crystalline CdPt/amorphous HfSiO4 gate stack | ML-r2SCAN (remark: a learned potential made the glass) | W_sep (unrelaxed): 0.80 J/m²
Y2MgO4 [P-3m1, trigonal], (01-12)-oriented surface, from the bulk band edges | ML-r2SCAN | ionisation energy: 5.24 eV